ML-DFT-r2SCAN predicts that a (100)-oriented BaAcInO4 surface (space group Pca21) has an ionization energy of 4.1 eV.
ML-r2SCAN+rVV10 gives a-Al0.57P0.27Si0.16O1.85 (remark: a learned potential made the glass) a modulus of elasticity in tension of 88 GPa.